# Estimates from a network trained on simulations for possibly hypothetical materials (not first-principles results)

| compound | method | remark | separation work [J m-2] |
|---|---|---|---|
| two-layer Cr3Se4 slab | ML-r2SCAN+rVV10 | this method failed a lab check | 0.368 |
| two-layer Ti2PS2 slab | ML-r2SCAN+rVV10 | this method failed a lab check | 0.371 |
| bilayer CrGeSe4 | ML-r2SCAN+rVV10 | this method failed a lab check | 0.347 |
| two-layer NiCl2O8 slab | ML-r2SCAN+rVV10 | this method failed a lab check | 0.186 |